Compound; Symmetry; Case; Theory; Result
Hf5Ga3 on zinc oxide (0001); -; -; ML-r2SCAN meta-GGA; interfacial energy -4.2 J/m2
HgAg2GeSe2S2; C2; (110)-oriented surface; ML-r²SCAN+rVV10; E_surf 0.4 J/m2